# Neural-network predictions for known or invented materials

A (1 0 2)-oriented surface of ScZr2GaC (space group P4/mmm) was studied in ML-DFT-r2SCAN, where its γ_surf equals 2.00 J/m².

Within ML-r2SCAN+rVV10, a-Mg0.77Ba0.16Ta0.07Ox (remark: a learned potential made the glass) is found to have a mass density ρ_m of 4.17 g cm⁻³.

Within ML-DFT-r2SCAN, a (1 1 0)-oriented surface of Nb2RuPdSn2 (space group I-42d) is found to have a γ_surf of 2.00 J/m².

Within ML-r2SCAN+U, Rb3Mn3V4O16 (space group P-1) is found to have an estimated band-gap energy of 1.32 eV.

the MoS2 monolayer/a-Ti0.7Ta0.3O1.56N0.39 interface was studied in ML-r2SCAN with hybrid band edges (remark: a learned potential made the glass; this method failed a lab check), where its CBO (Ti0.7Ta0.3O1.56N0.39 relative to MoS2) equals 0.42 eV.

an AuPb2 contact to BeTe(110) was studied in ML-DFT-r2SCAN, where its interface energy per unit area equals 0.48 J/m².

Within ML-r2SCAN+rVV10 with HSE06 band edges, P42/mnm FeF2(101) on P-6m2 InSe(0001) is found to have a VBO (FeF2 relative to InSe) of -0.13 eV.

Within ML-r2SCAN with HSE06 band edges, the point defect O_P in GaP (space group P63mc) (remark: further charges may be stable) is found to have an acceptor ionization energy (0/−1) of 1.36 eV.